Estimates, from a fitted model

Columns: ML-estimated incompressibility [GPa]; ML-estimated Debye temperature [K]; ML-estimated volume per atom [Å³]
SrSiSe0.08O2.92 = 90 480 14.7
Na6MgO4 = 59 500 13.6
F4O4 (No. 53) = 4.6 160 14.7
MgNa2F4 (No. 14) = 57 500 12.0
Rb2InH2I5O = 10 100 34
MnAg2GeO4 = 90 250 13.7
Ga2S2Se = 42 270 23
Au0.08Pd0.92Te2 = 63 210 24
SmGaO3 = 190 510 11.3
Fe5Sb2 = 90 290 14.7
CsNbO2 = 90 300 17.0
GaN12O5 = 11 220 15.5
K2Zn5B3Sb3As4 = 39 230 23
Nb2.2Ge1.8 = 180 430 16.5
Ca3GaP3 = 56 380 23
CeAl2Ge2 = 75 290 22
Mg2Nb2O7 = 130 510 12.1
Li6W10O33 = 100 390 11.6
Mn0.78Fe0.22CoGe = 140 390 12.6
Rh2VGe = 210 340 13.6
Re2As = 270 380 14.8
YSb5 = 47 200 29
Fe0.65Al0.35HO2 = 160 670 8.4
LaBiO3 (No. 15) = 74 260 16.5